Approximate values: calculated results with some random noise added.

The entry for the Hf (0001)/BaF2 (111) interface records the approximate r2SCAN+rVV10 with HSE06 band edges electron barrier height as about 1.36 eV.
Question: For monolayer GeS supported on Sb (0001) (remark: this method failed a lab check: a barrier's change between two contacts, against spectra), what is the electron barrier height in approximate r2SCAN+rVV10 with HSE06 band edges? Answer: 0.99 eV.
The predicted electron barrier height for the c-BN (001)/ZrGe2 interface (remark: this method failed its lab check), using approximate r2SCAN with HSE06 band edges, is about 3.04 eV.
Within the approximate r2SCAN with HSE06 band edges approximation, the electron barrier height for the Cd2SeTe (001)/YB12 interface (remark: this method failed its lab check) takes the value about -0.50 eV.
The approximate r2SCAN+rVV10 with HSE06 band edges prediction for the electron barrier height of Mo(110) on MgTiO3(10−14) (ilmenite structure) is about 1.3 eV.
Property: electron barrier height; system: Pnma LaYO3 (100) contacted by Fm-3m Ag (100) (remark: this method failed a lab check: a barrier's change between two metals on one substrate); approximate r2SCAN+rVV10 with HSE06 band edges value: about 2.9 eV.
For reference, the approximate r2SCAN with HSE06 band edges electron barrier height for the ZnO (0001)/TaN interface (remark: this method failed its lab check) is about -0.84 eV.
Next is ZrC on F-terminated diamond(110) (remark: this method failed its lab check), where approximate r2SCAN with HSE06 band edges puts the electron barrier height at about 0.4 eV.
Our approximate r2SCAN+rVV10 with HSE06 band edges estimate of the electron barrier height for the TiN (001)/Sn-ended SrSnO3 (010) interface is -0.3 eV.
With exchange and correlation described by approximate r2SCAN with HSE06 band edges, the electron barrier height for ScSi on Si(111), with segregated Te (remark: this method failed its lab check) is about 0.57 eV.
Property: electron barrier height; system: Fm-3m NiSi2(110) on P63mc AlN(11-20) (remark: this method failed a lab check: a barrier's change between two metals on one substrate); approximate r2SCAN+rVV10 with HSE06 band edges value: 2.0 eV.
Question: For a SiO0.44N1.04 gate dielectric on GaP (remark: a learned potential made the glass; this method failed its lab check), what is the conduction-band offset ΔE_c (Si1O0.44N1.04 relative to GaP) in approximate r2SCAN with hybrid band edges? Answer: about 2.27 eV.
Result for Pnma SrZnO2 (001) contacted by Fm-3m Co (111) (remark: this method failed a lab check: a barrier's change between two metals on one substrate), approximate r2SCAN+rVV10 with HSE06 band edges level, electron barrier height: about 0.61 eV.
The table lists the approximate r2SCAN+rVV10 with HSE06 band edges electron barrier height for Pm-3m SrTiO3 (100) contacted by P63/mmc Ru (10-10) (remark: this method failed a lab check: a barrier's change between two metals on one substrate) as about 0.4 eV.
Q: What is the approximate r2SCAN with HSE06 band edges electron barrier height for the AlGaN2 (10-10)/Mo interface (remark: this method failed its lab check)? A: 1.87 eV.
Within approximate r2SCAN+rVV10 with HSE06 band edges, the electron barrier height for P63/mmc CuAlO2 (10-10) contacted by P-6m2 WN (10-12) (remark: this method failed a lab check: a barrier's change between two metals on one substrate) comes to 0.7 eV.
